Estimates for ideal, clean interfaces

Crystal, Theory, Separation work [J m-2]
Po(100) on top of TiAl3(001), surrogate r²SCAN+rVV10, 1.86